These notes report only estimates from a machine-learned model of what the named methods would give, not calculations or measurements. Some random noise has been added.

The ML-HSE06 result for the binding energy (drop in energy from two distant neutral defects to one neutral pair) of the first-neighbour pair formed by substitutional Na on the B site and P occupying one N site in BN (F-43m) is about 0.8 eV.
With exchange and correlation described by ML-HSE06, the pairwise binding energy for a vacancy left by a missing W atom and Mo at a site normally held by W on neighbouring sites in monolayer WS2 (remark: all defects neutral) is 0.36 eV.
The ML-r2SCAN+rVV10 functional places the work of separation (relaxed separated slabs minus the joined interface, per unit area, with the impurity on its preferred side) for ruthenium diboride-type RuB2(110) coated with Sb(0001), with Al impurities at 5.3e14 cm⁻² at the boundary (remark: this method has passed no lab check, and failed one on pairs that react) at 1.2 J/m2.
We consider the Cr_i defect directly beside the Pd_i defect in germanium, for which the ML-HSE06 association energy (energy released on pairing, with all species neutral) is 0.7 eV.
Going by ML-r2SCAN, the work of adhesion (energy per area to part the interface into relaxed surfaces, leaving the impurity where the energy is lower) for the Sb(0001)/TaN-ended TaN(11-21) (ε-TaN structure) junction incorporating N at 0.56 monolayer coverage (remark: not checked against measurements) should be about 0.2 J/m².
With the ML-r2SCAN+rVV10 functional, the work of adhesion (energy per area to part the interface into relaxed surfaces, leaving the impurity where the energy is lower) for the In(101)/VC(001) (rock salt structure) interface with a sheet density of 9.9e14 Ti atoms per cm² (remark: this method has passed no lab check, and failed one on pairs that react) works out to 2.92 J/m².
The entry for an extra Au atom between lattice sites and Ba at a site normally held by Si on neighbouring sites in silicon (remark: all defects neutral) records the ML-HSE06 binding energy as 2.4 eV.
The total association energy (energy released when the vacancy and all dopants come together, all species neutral) that ML-HSE06 assigns to a vacant site bordered by three Te in substitutional positions in Ge is 7.5 eV.
Evaluating the binding energy (neutral pair relative to its separate neutral parts, positive if bound) for a single Sr atom replacing Ge and Sc at a site normally held by Ge side by side in SiGe with ML-HSE06 gives 1.3 eV.
The ML-r2SCAN functional places the work of separation (relaxed, with the impurity staying on whichever surface gives the lower energy) for Mg(0001) deposited over an amount of Al equivalent to 0.67 ML on V-ended A15-type V3Si(001) (remark: not checked against measurements) at 1.7 J/m².
Based on ML-HSE06, the neutral-state binding energy for C at a site normally held by O directly beside Zr occupying one Y site in Y2O3 (Ia-3) is estimated at 3.52 eV.
According to ML-HSE06, the binding energy for one Mo atom in an interstitial position and Cd occupying one Si site in adjacent positions in the SiC (P63mc) lattice (remark: all defects neutral) equals 3.7 eV.
For Be substituting for Si at the interface that Si(001) forms with TiGa3 (remark: an idealized interface), the best-site segregation energy at the ML-r2SCAN level of theory is -2.27 eV.
If you need the interfacial work of separation (both surfaces relaxed, impurity retained by the one that binds it more strongly) for an overlayer of Ga(010) on Sr-ended cubic perovskite-type SrVO3(001) with 1.4e15 atoms/cm² of B at the buried interface (remark: this method has passed no lab check, and failed one on pairs that react), ML-r2SCAN+rVV10 gives 1.59 J/m2.
Method: ML-HSE06; property: binding energy (separated minus paired, all defects neutral); structure: N at a site normally held by Si directly beside substitutional Y on the Si site in silicon; value: 3.1 eV.
With the ML-HSE06 functional, the binding energy (drop in energy from two distant neutral defects to one neutral pair) for N on a host lattice site as a nearest neighbour of vanadium at a site normally held by Si in Si works out to 2.56 eV.
Applied to B-ended aluminium diboride-type HfB2(0001) covered first with an amount of H equivalent to 1/3 ML and then with W(110) (remark: this method has passed no lab check, and failed one on pairs that react), ML-r2SCAN+rVV10 gives the relaxed separation work (lower of the values for leaving the impurity on the film or on the substrate) as about 4.77 J/m².
